At the ML-r2SCAN meta-GGA level, Tl2SnTeSe2 (Cmcm) shows a r2SCAN electronic dielectric constant of 10.0. According to ML-HSE06 hybrid DFT, amorphous Si59La21Al20 oxynitride with 10% N (remark: a learned potential made the glass) has an estimated band gap including tail states of 4.90 eV.